Estimates, from a fitted model

Columns: ML-estimated Debye temperature [K]; ML-estimated average volume per atom [Å³]; ML-estimated room-temperature thermal conductivity [W/(m K)]; ML-estimated bulk modulus [gigapascals]
SnAg2BaSe2S2 | 172 26.3 0.478 35.3
lanthanum platinum oxide La2Pt2O7 | 385 13.21 5.3 175
lanthanum praseodymium copper antimonide La0.97Pr0.03Cu0.97Sb2 | 232 24.7 16.1 73
AlGe2P5 | 403 18.86 7.1 65
zinc platinum antimonide Zn3PtSb5 [P6_3/mcm] | 234 23.4 10.0 73
LiB4Au2 | 357 10.87 31.4 146
SiS2P | 234 23.6 6.3 15.1
samarium iron germanide SmFeGe3 [I4mm] | 310 18.01 10.4 96
Mg2Os2O7 | 540 10.74 7.3 179
Fe0.84Rh3.16 intermetallic | 428 13.51 44.4 236
Ba2MnO2P2Zn2 | 276 18.67 2.02 66
Pb0.9Bi0.1 | 97.6 30.0 10.3 40.5
titanium chromium arsenide TiCrAs | 434 14.47 5.3 143
NiYPO | 373 14.49 7.9 127
NbSi2Mo2C | 489 13.29 18.2 226
CoSi2Se2 [Immm] | 361 17.59 5.1 84
CaCu3B4Ru4S18 | 336 17.04 3.00 84
barium platinum germanide BaPt2Ge2 [I4/mmm] | 209 21.4 11.6 82
platinum palladium silicide Pt0.5Pd0.75Si [P2_13] | 289 14.40 11.3 182
YZnPb intermetallic | 254 23.7 7.9 64
La3Bi4Ni3 intermetallic [I-43d] | 207 24.6 1.35 74
gadolinium chromium germanide GdCrGe3 [P6_3/mmc] | 274 18.04 4.58 86
NiB3P3 | 738 11.55 17.6 149
Sc2Ga5 intermetallic [I4/mmm] | 346 17.54 34.8 87